1. N5 Ni14 Zr21 (#194): ML-DFT (PBEsol) heat of formation -0.8 eV/atom
2. Y-Al-O-N glass (cation ratio Y:Al = 63:37, N/(N+O) = 0.47): ML-r²SCAN+rVV10 (remark: a learned potential made the glass) energy of formation ΔEf -2.6 eV/atom